{"formula": "Zn4Sn8S8I9", "sg": "Pnma", "xc": "ML-r2SCAN+rVV10", "remark": "without LO-TO splitting", "highest Γ-point phonon frequency [cm-1]": 346}
{"formula": "two-layer CdGeTe3", "xc": "ML-r2SCAN+rVV10", "remark": "this method failed a lab check", "work of separation W_sep [J/m²]": 0.288}